Machine-learning estimates, not calculations

[ML-r2SCAN+rVV10] Au(110) (Fm-3m) on top of Sm2O2Te(102) (I4/mmm) (remark: this method failed a lab check: work of separation): interface separation energy = 1.23 J/m²
[ML-r2SCAN+rVV10] CrB(010) (Cmcm) on top of Co2Al9(001) (P21/c): interface separation energy = 4.77 J/m²
[ML-r2SCAN+rVV10] Pt(100) (Fm-3m) on top of TiO2(110) (P42/mnm) (remark: this method failed a lab check: work of separation): interface separation energy = 1.01 J/m²
[ML-r2SCAN+rVV10] Ca(001) on MgF2(101) (rutile structure) (remark: this method failed a lab check: a work of adhesion's change between two substrates): work of interfacial separation per unit area = 0.64 J/m²
[ML-r2SCAN+rVV10] Fm-3m InTe(100) on P4/nmm PbBrF(001) (remark: this method failed a lab check: work of separation): interface separation energy = 0.39 J/m²
[ML-r2SCAN+rVV10] Hf(10-11) (P63/mmc) on top of MoTe2(0001) (P63/mmc) (remark: this method failed a lab check: work of separation): interface separation energy = 1.56 J/m²
[ML-r2SCAN+rVV10] Y2BiO2(103) (I4/mmm) on top of RbErO2(10-14) (R-3m) (remark: this method failed a lab check: work of separation): interface separation energy = 0.91 J/m²
[ML-r2SCAN+rVV10] TaB2(10-12) (P6/mmm) on top of SrS(100) (Fm-3m) (remark: this method failed a lab check: work of separation): interface separation energy = 1.37 J/m²
[ML-r2SCAN+rVV10] LiAlGe(110) (F-43m) on top of K3OI(110) (Pm-3m): interface separation energy = 0.48 J/m²
[ML-r2SCAN+rVV10] Cu2ZnSnSe4(001) (I-4) on top of La2O2Se(01-11) (P-3m1): interface separation energy = 0.9 J/m²
[ML-r2SCAN+rVV10] AgMg(110) bonded to M′-fergusonite-structured YTaO4(010) (remark: this method failed a lab check: a work of adhesion's change between two substrates): work of interfacial separation per unit area = 0.75 J/m²
[ML-r2SCAN+rVV10] Sc5Ge3(0001) (P63/mcm) on top of Pd(110) (Fm-3m): interface separation energy = 4.96 J/m²
[ML-r2SCAN+rVV10] TiSi2(010) (Cmcm) on top of ZnAl2S4(100) (Fd-3m) (remark: this method failed a lab check: work of separation): interface separation energy = 1.39 J/m²
[ML-r2SCAN+rVV10] ScAl3(100) (Pm-3m) on top of La2O3(0001) (P-3m1) (remark: this method failed a lab check: work of separation): interface separation energy = 1.28 J/m²
[ML-r2SCAN+rVV10] LaNi2(100) (Fd-3m) on top of GeTe(100) (Fm-3m) (remark: this method failed a lab check: work of separation): interface separation energy = 2.19 J/m²
[ML-r2SCAN+rVV10] LaRh2(111) (Fd-3m) on top of SiO2(10-10) (P3221) (remark: this method failed a lab check: work of separation): interface separation energy = 3.03 J/m²
[ML-r2SCAN+rVV10] YGe3(010) (Cmcm) on top of YCuS2(101) (Pnma) (remark: this method failed a lab check: work of separation): interface separation energy = 1.7 J/m²
[ML-r2SCAN+rVV10] Sr2ZnN2(110) (I4/mmm) on top of CsO(011) (Immm): interface separation energy = 0.27 J/m²
[ML-r2SCAN+rVV10] Pnma NiGe(001) on Cmc21 K2Se3(010) (remark: this method failed a lab check: work of separation): interface separation energy = 1.08 J/m²
[ML-r2SCAN+rVV10] YScO3(001) (Pnma) on top of TlBr(110) (Pm-3m): interface separation energy = 0.97 J/m²
[ML-r2SCAN+rVV10] TiH2(112) (I4/mmm) on top of GaN(11-20) (P63mc) (remark: this method failed a lab check: work of separation): interface separation energy = 1.99 J/m²
[ML-r2SCAN+rVV10] Ag2BaGeS4(001) (I-42m) on top of LiOH(001) (P4/nmm): interface separation energy = 0.26 J/m²
[ML-r2SCAN+rVV10] PtSe2(0001) (P-3m1) on top of As(0001) (R-3m): interface separation energy = 0.46 J/m²
[ML-r2SCAN+rVV10] Ir2P(111) (Fm-3m) on top of Pd3P2S8(0001) (P-3m1) (remark: this method failed a lab check: work of separation): interface separation energy = 0.88 J/m²
[ML-r2SCAN+rVV10] Rb2Se(111) (Fm-3m) on top of ScAlN2(100) (Pmc21) [wurtzite (11-20)]: interface separation energy = 0.52 J/m²
[ML-r2SCAN+rVV10] C2/c Cu6Sn5(100) on Pm-3m Sr3SnO(110): interface separation energy = 1.42 J/m²
[ML-r2SCAN+rVV10] AgIn5Se8(001) (P-42m) on top of CoO(100) (Fm-3m): interface separation energy = 0.77 J/m²
[ML-r2SCAN+rVV10] LiGa(100) (Fd-3m) on top of LiBr(100) (Fm-3m) (remark: this method failed a lab check: work of separation): interface separation energy = 0.27 J/m²
[ML-r2SCAN+rVV10] P6/mmm La10Si8O3(10-10) on I4/mmm TaNi2(112): interface separation energy = 3.42 J/m²
[ML-r2SCAN+rVV10] Ag(110) (Fm-3m) on top of CaPtO3(001) (Cmcm) (remark: this method failed a lab check: work of separation): interface separation energy = 1.71 J/m²
[ML-r2SCAN+rVV10] HfC(100) (Fm-3m) on top of Ni3Sn4(001) (C2/m): interface separation energy = 1.63 J/m²
[ML-r2SCAN+rVV10] Rh(111) (Fm-3m) on top of MgAu(110) (Pm-3m): interface separation energy = 3.15 J/m²